Properties predicted by machine learning for known or invented materials (not first-principles results)

Compound	Functional	ρ [g cm⁻³]
non-crystalline Ge$_{0.89}$Ta$_{0.11}$O$_{2.055}$	an ML model of a learned potential	3.61
non-crystalline Ge$_{0.97}$La$_{0.03}$O$_{1.985}$	an ML model of a learned potential	3.24
non-crystalline Ta$_{0.41}$Si$_{0.32}$Y$_{0.19}$Al$_{0.08}$O$_{2.07}$	an ML model of a learned potential	5.09
non-crystalline Sc$_{0.45}$Ga$_{0.27}$La$_{0.22}$Te$_{0.06}$O$_{1.53}$	an ML model of a learned potential	4.73
amorphous Sb66Ta27Sc7 oxide	an ML model of a learned potential	5.09
non-crystalline Ge$_{0.2}$As$_{0.12}$Te$_{0.33}$Se$_{0.35}$	an ML model of a learned potential	4.68
amorphous Se54Ti46 oxynitride with 37% N	an ML model of a learned potential	4.26
non-crystalline Ge$_{0.11}$Si$_{0.07}$As$_{0.06}$Se$_{0.76}$	an ML model of a learned potential	3.81
non-crystalline SiTaTiO$_x$N$_y$ (Si:Ta:Ti = 80:15:5, O:N = 83:17)	an ML model of a learned potential	3.20
non-crystalline Ga$_{0.16}$Ge$_{0.3}$Sb$_{0.21}$Se$_{0.33}$	an ML model of a learned potential	5.11
amorphous Al71Si20La9 oxynitride with 33% N	an ML model of a learned potential	3.40
non-crystalline Si$_{0.64}$Al$_{0.31}$Ta$_{0.05}$O$_{1.87}$	an ML model of a learned potential	2.59